GaSi$_2$Sb (space group I-42m) / ML-r2SCAN+rVV10 / formation energy 0.02 eV/atom